Machine-learning estimates, not calculations

Task: estimate the surrogate r²SCAN+rVV10 result for the ytterbium disilicide (10-11) (P6/mmm)/LaCuO3 (11-20) (R-3c) interface.
Answer: work of separation per unit area 4.36 J m-2

Q: What does surrogate r²SCAN+rVV10 give for the cobalt chromite (111) (Fd-3m)/potassium antimonide (0001) (P63/mmc) interface?
A: The work of separation per unit area is 1.52 J m-2.

Q: What does surrogate r²SCAN+rVV10 give for the bismuth oxyselenide (112) (I4/mmm)/bismuth triiodide (0001) (R-3) interface?
A: The work of separation per unit area is 0.28 J m-2.

Q: What does surrogate r²SCAN+rVV10 give for Pnma PtSi(011) on Pnma CaH2(001) (remark: this method failed a lab check: work of separation)?
A: The work of separation per unit area is 1.66 J m-2.